ML estimates for materials that may not exist:

With ML-r2SCAN meta-GGA, we obtain for tetragonal TiTaVRh in P4mm, tetragonal a Debye temperature θ_D of 358 K.

Calculations on tetragonal ScNi8Sb2S9 in I-4, tetragonal with ML-r2SCAN meta-GGA yield a Debye temperature θ_D of 340 K.

Calculations on V3Sb2IrRu6 in Immm with ML-r2SCAN meta-GGA yield a Debye temperature θ_D of 406 K.

Calculations on tetragonal ordered In2.5Ga0.5Pd2 in P4/mmm, tetragonal with ML-r2SCAN meta-GGA yield a Debye temperature θ_D of 195 K.

Calculations on monoclinic Mg6As3P2Se in C2/m, monoclinic with ML-r2SCAN meta-GGA yield a Debye temperature θ_D of 358 K.

With ML-r2SCAN meta-GGA, we obtain for orthorhombic Ca2NdCu2GaO7 in Ima2, orthorhombic a Debye temperature θ_D of 492 K.

With ML-r2SCAN meta-GGA, we obtain for hexagonal CaFe2Sn in P6_222, hexagonal a Debye temperature θ_D of 307 K.

With ML-r2SCAN meta-GGA, we obtain for Sc3Co2Ta in P4/mmm a Debye temperature θ_D of 369 K.